Properties predicted by machine learning for real and hypothetical materials (not first-principles results):

ML-DFT (r2SCAN) gives melt-quenched amorphous Zr62Co22B16 (remark: a learned potential made the glass; the modulus is about 15% above a fully relaxed glass's) a Young's modulus of 91 GPa.

ML-r2SCAN+rVV10 gives glassy Ge29Te15Se56 (remark: a learned potential made the glass) a Young's modulus of 15.7 GPa.

ML-r2SCAN+rVV10 predicts that glassy Si16As73Sb11 (remark: a learned potential made the glass) has a Young's modulus of 32.9 GPa.

ML-r2SCAN+rVV10 gives glassy Si14C20O12H54 (mass density 2.309 g cm⁻³) (remark: a learned potential made the glass) a Young's modulus of 119 GPa.

ML-DFT (r2SCAN) gives glassy Fe57B40N3 (remark: a learned potential made the glass; the modulus is about 15% above a fully relaxed glass's) a Young's modulus of 229 GPa.

ML-DFT (r2SCAN) gives amorphous Co81Fe11P8 (remark: a learned potential made the glass; the modulus is about 15% above a fully relaxed glass's) a Young's modulus of 156 GPa.

ML-r2SCAN+rVV10 predicts that glassy Mo36Te64 (remark: a learned potential made the glass) has a Young's modulus of 34.0 GPa.

ML-r2SCAN+rVV10 gives glassy 26.9La2O3·50.7ZrO2·12.7Ga2O3·9.7B2O3 (remark: a learned potential made the glass) a Young's modulus of 96 GPa.

ML-r2SCAN+rVV10 predicts that amorphous Si75Al14Zr11 oxide (remark: a learned potential made the glass) has a Young's modulus of 71 GPa.

ML-r2SCAN+rVV10 gives amorphous Si66Al18Ge16 oxide (remark: a learned potential made the glass) a Young's modulus of 67 GPa.

ML-DFT (r2SCAN) predicts that melt-quenched amorphous Co67Cu6Si20B7 (remark: a learned potential made the glass; the modulus is about 15% above a fully relaxed glass's) has a Young's modulus of 169 GPa.

ML-r2SCAN+rVV10 gives glassy 74.7SiO2·8Na2O·6.9Y2O3·10.3ZrO2 (remark: a learned potential made the glass) a Young's modulus of 68 GPa.

ML-r2SCAN+rVV10 gives amorphous In14Sb9Se77 (remark: a learned potential made the glass) a Young's modulus of 20.3 GPa.

ML-r2SCAN+rVV10 gives glassy Ti51H49 (mass density 2.467 g cm⁻³) (remark: a learned potential made the glass) a Young's modulus of 156 GPa.

ML-DFT (r2SCAN) predicts that melt-quenched amorphous Fe70Ni19Zr11 (remark: a learned potential made the glass; the modulus is about 15% above a fully relaxed glass's) has a Young's modulus of 132 GPa.

ML-r2SCAN+rVV10 predicts that glassy 22.5P2O5·34.4SnO2·33.1ZnO·9.9In2O3 (remark: a learned potential made the glass) has a Young's modulus of 83 GPa.